Estimates, from a fitted model

For EuBH6, the room-temperature ML-estimated formation enthalpy is -0.45 eV atom⁻¹. For SrNd2ZnO5, the room-temperature ML-estimated highest optical phonon frequency is 608 cm⁻¹.